Ba₃RuNb₄O₁₄F [P1̄, no. 2], (011) face, from the bulk band edges / ML-HSE / valence band maximum below the vacuum level: 5.59 eV
RaMnSbF [P4/nmm, no. 129], (100) face, from the bulk band edges / ML-r²SCAN+rVV10 / valence band maximum below the vacuum level: 3.43 eV
Sr3Cu2Cd2P4 [P-3m1], (10-10) surface, from the bulk band edges / ML-r²SCAN+rVV10 / valence band maximum below the vacuum level: 2.63 eV
CsSbF₆ [R3̄, no. 148], (011̄2) face, from the bulk band edges / ML-r²SCAN / valence band maximum below the vacuum level: 10.05 eV
SrNiP₂O₇ [P1̄, no. 2], (101) face, from the bulk band edges / ML-r²SCAN+U / valence band maximum below the vacuum level: 7.47 eV
Ag2GeTe3 [P21/c], (001) surface, from the bulk band edges / ML-HSE / valence band maximum below the vacuum level: 5.18 eV
Ba6Te5Se [C2/m], (10-1) surface, from the bulk band edges / ML-r²SCAN+rVV10 / valence band maximum below the vacuum level: 4.62 eV
InSb2Se4F [C2/m], (10-1) surface, from the bulk band edges / ML-HSE / valence band maximum below the vacuum level: 5.77 eV